Estimates for ideal, clean interfaces

{"compound": "MnPd (001) deposited on TmTl (100)", "method": "surrogate r²SCAN+rVV10", "separation work [J/m^2]": 2.72}
{"compound": "Ir3Si (001) deposited on TiIr3 (100)", "method": "surrogate r²SCAN+rVV10", "separation work [J/m^2]": 7.18}
{"compound": "Pt3Sn (111) in contact with calcium titanate (001)", "method": "surrogate r²SCAN+rVV10", "remark": "this method failed a lab check: a work of adhesion's change between two substrates", "ideal work of separation (W_sep) [J/m^2]": 0.95}
{"compound": "chromium (100) deposited on gallium arsenide (100)", "method": "surrogate r²SCAN+rVV10", "remark": "this method failed a lab check: work of separation", "separation work [J/m^2]": 2.24}
{"compound": "copper (111) deposited on zinc hexafluorostannate (01-12)", "method": "surrogate r²SCAN+rVV10", "remark": "this method failed a lab check: work of separation", "separation work [J/m^2]": 0.44}
{"compound": "P4/mbm V3B2(201) on P63/mmc TaS2(0001)", "method": "surrogate r²SCAN+rVV10", "separation work [J/m^2]": 2.18}
{"compound": "hafnium (0001) in contact with N-ended ditantalum nitride (0001)", "method": "surrogate r²SCAN+rVV10", "remark": "this method has passed no lab check, and failed one on pairs that react", "ideal work of separation (W_sep) [J/m^2]": 5.42}
{"compound": "V3Sb (100) deposited on silica (100) [P4_12_12]", "method": "surrogate r²SCAN+rVV10", "remark": "this method failed a lab check: work of separation", "separation work [J/m^2]": 2.71}